According to ML-r2SCAN+rVV10 shifted to the HSE06 gap, CsSrCuBr<sub>4</sub> [P2<sub>1</sub>/m, no. 11] has a direct absorption at 589 nm of 0.0 per μm.